ML-r2SCAN+rVV10 predicts that a-Hf-Al-La-O-N (cation ratio Hf:Al:La = 60:24:16, N/(N+O) = 0.11) (remark: a learned potential made the glass) has a density ρ of 7.77 g/cc.
ML-r2SCAN+rVV10 predicts that a-InZnGaAlOx (In:Zn:Ga:Al = 65:14:13:8) (remark: a learned potential made the glass) has a density ρ of 6.29 g/cc.
ML-r2SCAN+rVV10 gives a-SiHfTaOx (Si:Hf:Ta = 52:29:19) (remark: a learned potential made the glass) a density ρ of 5.06 g/cc.
ML-r2SCAN+rVV10 gives amorphous Ti14Te54S32 (remark: a learned potential made the glass) a density ρ of 4.68 g/cc.
ML-r2SCAN+rVV10 gives a-Sn–Te–S (5 at.% Sn, 80 at.% Te and 15 at.% S) (remark: a learned potential made the glass) a density ρ of 5.44 g/cc.
ML-r2SCAN+rVV10 predicts that amorphous B59Al27Zn14 oxide (remark: a learned potential made the glass) has a density ρ of 2.67 g/cc.
ML-r2SCAN+rVV10 predicts that amorphous Si75Ti15N10 oxynitride with 13% N (remark: a learned potential made the glass) has a density ρ of 2.65 g/cc.
ML-r2SCAN+rVV10 predicts that amorphous Ge22S50Se28 (remark: a learned potential made the glass) has a density ρ of 3.08 g/cc.
ML-r2SCAN+rVV10 gives amorphous Ta45Al28Ti27 oxide (remark: a learned potential made the glass) a density ρ of 5.81 g/cc.
ML-r2SCAN+rVV10 gives a-P–Se–S (29 at.% P, 58 at.% Se and 13 at.% S) (remark: a learned potential made the glass) a density ρ of 3.51 g/cc.
ML-r2SCAN+rVV10 predicts that a-BCaOx (B:Ca = 75:25) (remark: a learned potential made the glass) has a density ρ of 2.44 g/cc.
ML-r2SCAN+rVV10 predicts that amorphous La77Sr23 oxide (remark: a learned potential made the glass) has a density ρ of 5.75 g/cc.
ML-r2SCAN+rVV10 predicts that a-HfSiBaOx (Hf:Si:Ba = 53:38:9) (remark: a learned potential made the glass) has a density ρ of 6.18 g/cc.
ML-r²SCAN gives Fe–Zr–Y–B metallic glass (66 at.% Fe, 17 at.% Zr, 8 at.% Y and 9 at.% B) (remark: a learned potential made the glass) a density ρ of 6.85 g/cc.
ML-r2SCAN+rVV10 predicts that amorphous Sn78Ga16Ti6 oxide (remark: a learned potential made the glass) has a density ρ of 6.29 g/cc.
ML-r2SCAN+rVV10 gives amorphous Al63Zn31La6 oxide (remark: a learned potential made the glass) a density ρ of 4.00 g/cc.